Machine-learning estimates, not calculations

| compound | space group | case | theory | remark | result |
|---|---|---|---|---|---|
| β-Ga2O3 | - | Al_Ga-P_O pair | ML-predicted HSE06 | - | neutral binding energy -0.23 eV |
| zinc-blende ZnS | F-43m | nearest-neighbour pair of substitutional W on the Zn site and Si substituting for S | surrogate HSE06 | shallow levels aren't counted | location of ε(+1/0) above the valence band edge 1.08 eV |
| GaN | P63mc | Nb_Ga-V_Ga pair in the -3 charge state, wurtzite | ML-estimated HSE06 | - | migration enthalpy 2.54 eV |
| bulk 2H-MoS2 | - | complex of the Ag_Mo substitutional defect and substitutional W on the Mo site at nearest-neighbour separation | estimated HSE06 | shallow levels aren't counted | -1/-2 ionization level above the VBM 0.86 eV |
| wurtzite ZnO | - | 1NN complex of the Ca-on-Zn substitution with Ga at a site normally held by Zn | surrogate HSE06 | - | binding energy (positive if they attract) (between neutral defects) 0.05 eV |
| 4H-SiC | - | substitutional Sn on the C sublattice next to a Li atom at an interstitial site | surrogate HSE06 | shallow levels aren't counted | +2/+1 charge-state transition energy above the VBM 0.28 eV |
| ZrO2 | P21/c | N migration by the vacancy mechanism, monoclinic, on O's site, paired with a vacancy of O, charge +3 | ML-r2SCAN | - | rate-limiting migration barrier 1.82 eV |
| cubic BN | - | nearest-neighbor pair of substitutional Si on the N sublattice and a Lu atom occupying a B site | ML-HSE06 | shallow levels aren't counted | (+5/+3) level measured from the valence band maximum 0.01 eV |
| BAs | - | Hf substituting B and migrating via a B vacancy [+2], zinc-blende | surrogate r2SCAN | - | kinetic barrier to long-range diffusion 4.06 eV |
| β-Si3N4 | - | O_N substitution paired with S at a N site | ML-predicted HSE06 | - | binding energy with pair and constituents neutral 2.18 eV |
| CdTe | F-43m | -2 state of Be_Cd with a neighbouring V_Cd, zinc-blende | estimated HSE06 | - | kinetic barrier to long-range diffusion 1.61 eV |
| HfO2 | Pca21 | Al_Hf-Mo_Hf complex | ML-HSE06 | shallow levels aren't counted | ε(-5/-6) − E_V 6 eV |